formula; symmetry; case; functional; remark; result
YRu4Au4; I41/acd; -; ML-r2SCAN; -; plasma frequency ω_p 3.37 eV
CsK3Na4Se4O16; P-1; -; ML-r2SCAN; -; electronic part of the relative permittivity at the r²SCAN level 2.44
Ru4AlSi3; R-3m; -; ML-r2SCAN; -; predicted bandgap energy 0.00 eV
Mg3V9NiI25Cl; C2/m; -; ML-r²SCAN+U+rVV10; -; m_h* 6.7 m_0
La2Sb3PRu4; I4/mmm; -; ML-r2SCAN; -; intrinsic resistivity at 300 K 41.5 μΩ cm
Y3WN5; Pnma; point defect N_i; ML-HSE06; further charges may be stable; transition level ε(0/-) measured from the VBM 1.55 eV
Ca2Ta5N8; P2/m; (001) surface; ML-r2SCAN; -; γ_surf 1.27 J/m^2
Al(100) contact to 1L-GaS; -; -; ML-r²SCAN+rVV10; -; unrelaxed W_sep 0.27 J/m^2
Sc5Ir3 (11-22); P63/mcm; -; an ML model of the study of adsorption in HSE06 (starting from r²SCAN's structures); -; HSE06 adsorption energy of H -0.99 eV
Zn0.125Cd0.875Se/In0.875Al0.125P0.6875Sb0.3125 on Zn0.25Cd0.75Se(001); -; -; ML-HSE06 + SOC; this method failed a lab check; VBM of Zn0.125Cd0.875Se relative to In0.875Al0.125P0.6875Sb0.3125 -0.91 eV
Ag2Ca2BV3O12 (010); P-1; -; ML-PBEsol; -; VBM depth below vacuum 6.21 eV
GeSe(100) with a CdTe(100) overlayer; -; -; ML-r²SCAN+rVV10 with HSE06 band edges; -; VBM of CdTe relative to GeSe -0.07 eV
Gd2Zr2Sn2O11; P-3m1; N on O's site, in the growth that favours it most; ML-r²SCAN with HSE06 band edges; further charges may be stable; ΔH_f (E_F = E_VBM + E_g/2) 2.72 eV
hexagonal MoTe2(0001)/Lu2O3(100) interface; -; -; ML-r²SCAN+rVV10; this method failed a lab check; W_sep 0.55 J/m^2
Sc; Im-3m; dilute Ba solute; ML-r2SCAN; -; solution enthalpy referenced to the pure solute element 1.97 eV
TiO2(101) [I41/amd] with a MgI2(0001) overlayer, coincidence cell 3; -; -; ML-r²SCAN+rVV10 with HSE06 band edges; -; VBM of MgI2 relative to TiO2 1.84 eV
Mg2SiO4 (magnesium orthosilicate); Imma; point defect Cl_O; ML-HSE06; further charges may be stable; transition level ε(+/0) measured from the VBM 6.47 eV
Na4AgAuAs2; C2/m; -; ML-r²SCAN+rVV10; -; E_form -0.49 eV atom⁻¹
Nd2Ho2Zr5Nb2O21; Pmn21; -; ML-r2SCAN; 4f levels left out; predicted bandgap energy 3.74 eV
Cd(0001) on KBr(110) (rock salt structure); -; -; ML-r²SCAN+rVV10; this method failed a lab check; W_sep 0.31 J/m^2
Pb3Zr on amorphous Al2O3; -; -; ML-r2SCAN; a learned potential made the glass; rigid work of separation 0.43 J/m^2
RbCo2Sb2 (110); I4/mmm; -; ML-r2SCAN; -; γ_surf 0.46 J/m^2
La3GaO6; R-3; Mg on La's site; ML-r²SCAN with HSE06 band edges; further charges may be stable; transition level ε(0/-) measured from the VBM 1.16 eV
Mg14CdBi; P-6m2; (10-11) surface; ML-r2SCAN; -; vacuum work function 3.73 eV